All values below are estimates from a machine-learned model of what the named method would give, not calculations or measurements. Some random noise has been added.

Surrogate HSE06 defect-defect binding energy for an interstitial Li atom immediately neighbouring the Zr_i defect in silicon (remark: all defects neutral): about 1.0 eV.
Result for W(110) bonded to LaAlO3(11-20) (rhombohedral perovskite structure) with 0.25 ML of N in between (remark: this method failed a lab check: a work of adhesion's change between two substrates), surrogate r2SCAN+rVV10 level, interfacial work of separation (both surfaces relaxed, impurity retained by the one that binds it more strongly): about 1.97 J/m2.
The surrogate r2SCAN functional places the relaxed work of separation for an interface holding Al at an areal density of 7.8 nm^-2 between Na(110) and SnO(001) (litharge structure) (remark: not checked against measurements) at 0.1 J/m².
Next is an interface holding 3.2 C atoms per square nanometre between Ag(001) and TaN(10-10) (tungsten carbide structure) (remark: not checked against measurements), where surrogate r2SCAN puts the relaxed separation energy per unit area at 1.0 J/m².
For Bi substituting for Si sitting between the Ti3Rh5 film and the Si(111) surface (remark: an idealized interface), the energy of segregation (dopant at the optimal interface site minus dopant in the semiconductor) expected from surrogate r2SCAN is about -0.7 eV.
Density functional theory with surrogate r2SCAN puts the segregation energy per dopant atom for an interstitial Cr atom placed at the V3Ge-on-Si(111) interface (remark: an idealized interface) at -3.26 eV.
Entry for the Bi(0001)-on-Sc-ended ScB2(0001) (aluminium diboride structure) interface carrying Mg at a coverage of 2.00 ML (remark: not checked against measurements): surrogate r2SCAN relaxed adhesion energy (work per area to split the interface, minimized over which surface keeps the impurity) = about 0.7 J/m2.
In this work, the binding energy for the 1NN complex of an interstitial Cr atom with an interstitial Fe atom in InGaZnO4 (P2/m) (remark: all defects neutral) at the surrogate HSE06 level is 1.4 eV.
Property: separation energy per unit area (after relaxation, impurity kept on the side that minimizes the energy); system: the Ti(0001)/WC-ended ζ-Fe2N-type W2C(110) interface with 6.3 Zr atoms per square nanometre (remark: this method has passed no lab check, and failed one on pairs that react); surrogate r2SCAN+rVV10 value: 3.8 J/m².
At the surrogate HSE06 level, the trap binding energy (last interstitial only, all species neutral, positive if trapped) for the complex formed when an extra H atom between lattice sites joins the Mg2V complex in Ge is 2.0 eV.
For C occupying one Ge site at the plane of contact between YB2 (relaxed from COD 1510853) and Ge(001) (remark: an idealized interface), we find the surrogate r2SCAN interfacial segregation energy to be -0.6 eV.
As for Bi on the Si sublattice located at the Si(111)/BaGe boundary (remark: an idealized interface), the segregation energy with surrogate r2SCAN comes out at -1.5 eV.
Density functional theory with surrogate HSE06 puts the neutral-pair binding energy (positive when the pair is more stable than its separate neutral parts) for the nearest-neighbour configuration of one Mo atom in place of a host Ga atom and Na on the Ga sublattice in In0.5Ga0.5As, with In and Ga in alternate (001) planes (the real alloy is mostly random) at 0.8 eV.
The surrogate r2SCAN interfacial dopant segregation energy for an extra Au atom between lattice sites at the boundary between Si(111) and a film of HfN (remark: an idealized interface) is about -2.2 eV.
For a system consisting of the defect formed when the Si monovacancy captures a single Cr interstitial in SiGe, ordered as zinc blende (the real alloy is random), the surrogate HSE06 defect-pair binding energy (all species neutral, positive for attraction) is 2.70 eV.
